Machine-learning estimates, not calculations

At the ML-predicted r2SCAN+rVV10 level, I41/amd Sn(101) on Fm-3m CaO(100) (remark: this method failed a lab check: work of separation) shows a work of separation of 0.6 J/m².
At the ML-predicted r2SCAN+rVV10 level, P-6m2 WC(10-10) on Cmcm LaRh(001) shows a work of separation of 3.37 J/m².
According to ML-predicted r2SCAN+rVV10, V (110) on a rock salt-type TaN (001) substrate (remark: this method has passed no lab check, and failed one on pairs that react) has a work of separation of 3.94 J/m².
According to ML-predicted r2SCAN+rVV10, Pnma SrRuO3(010) on P42/mnm MoO2(001) has a work of separation of 1.8 J/m².
At the ML-predicted r2SCAN+rVV10 level, CoPt (001) (P4/mmm) deposited on Ni3N (0001) (P6322) shows a work of separation of 4.35 J/m².
At the ML-predicted r2SCAN+rVV10 level, HfC (100) (Fm-3m) deposited on V8N (100) (P42/mnm) shows a work of separation of 4.02 J/m².
At the ML-predicted r2SCAN+rVV10 level, In (101) (I4/mmm) deposited on V8N (100) (P42/mnm) shows a work of separation of 3.01 J/m².
According to ML-predicted r2SCAN+rVV10, R-3m NaHoS2(10-14) on Immm RbO(001) has a work of separation of 0.26 J/m².
At the ML-predicted r2SCAN+rVV10 level, HfO2 (111) (Fm-3m) deposited on InN (0001)B (P63mc) shows a work of separation of 2.42 J/m².
According to ML-predicted r2SCAN+rVV10, I-42d CuInSe2(110) on P21/m TiS3(001) has a work of separation of 0.23 J/m².
According to ML-predicted r2SCAN+rVV10, Pt (111) (Fm-3m) deposited on NbN (10-10) (P-6m2) has a work of separation of 2.84 J/m².
At the ML-predicted r2SCAN+rVV10 level, P21/m PbTi3O7(001) on R-3m CdCl2(0001) shows a work of separation of 0.36 J/m².
According to ML-predicted r2SCAN+rVV10, Pd (110) (Fm-3m) deposited on PrScO3 (100) (Pnma) (remark: this method failed a lab check: work of separation) has a work of separation of 1.95 J/m².
At the ML-predicted r2SCAN+rVV10 level, La (001) on a ThO2 (111) substrate (remark: this method failed a lab check: a work of adhesion's change between two substrates) shows a work of separation of 1.28 J/m².
At the ML-predicted r2SCAN+rVV10 level, Fe(110) on MoN-ended MoN(11−20) (δ-MoN structure) (remark: this method has passed no lab check, and failed one on pairs that react) shows a work of separation of 3.8 J/m².
At the ML-predicted r2SCAN+rVV10 level, Sr2NBr (0001) (R-3m) deposited on RbSmS2 (11-20) (R-3m) shows a work of separation of 0.52 J/m².